Mg6ZnIn (space group P4/mmm) | ML-r2SCAN | 633 nm reflectance 86.7 %
Ta4NbAl4Ni3 (space group Cmm2) | ML-r2SCAN | 633 nm reflectance 57.0 %
Ba2La (space group Fdd2) | ML-r2SCAN | 633 nm reflectance 60.5 %
Ca4PtIr3 (space group Pmm2) | ML-r2SCAN | 633 nm reflectance 45.4 %
Y7In (space group Fm-3m) | ML-r2SCAN | 633 nm reflectance 62.1 %
La2AuIn (space group P4/mmm) | ML-r2SCAN | 633 nm reflectance 59.4 %
CaAlIn (space group P63/mmc) | ML-r2SCAN | 633 nm reflectance 64.0 %
CuAgInZn2 (space group Cmcm) | ML-r2SCAN | 633 nm reflectance 75.9 %
CaAu4Ge2 (space group Cmmm) | ML-r2SCAN | 633 nm reflectance 53.7 %
Ca4SnSb3 (space group P3m1) | ML-r2SCAN | 633 nm reflectance 36.2 %
TiVZn15In6Ga6 (space group P-4) | ML-r2SCAN | 633 nm reflectance 71.8 %
La6Ir5Al7 (space group P63/mcm) | ML-r2SCAN | 633 nm reflectance 52.8 %
BaAg7Al5 (space group Imm2) | ML-r2SCAN | 633 nm reflectance 68.0 %
Ta2Pt3B5 (space group Imm2) | ML-r2SCAN | 633 nm reflectance 52.7 %
Sb3Ru4P4 (space group Immm) | ML-r2SCAN | 633 nm reflectance 47.0 %
Ca2Cu5Si3 (space group Ibam) | ML-r2SCAN | 633 nm reflectance 67.6 %